Se10H10O4 (P2_1/c, monoclinic) by ML-r2SCAN+rVV10 → energy separation ΔE to the next valence band 0.00 eV
Te12H10Br4O3 (P-1, triclinic) by ML-r2SCAN+rVV10 → energy separation ΔE to the next valence band 0.06 eV
KLu2CuSe4 (potassium lutetium copper selenide) (Cmcm, orthorhombic) by ML-r2SCAN+rVV10 → energy separation ΔE to the next valence band 0.06 eV
RbSnCl2F (P2_1/m, monoclinic) by ML-r2SCAN+rVV10 → energy separation ΔE to the next valence band 0.17 eV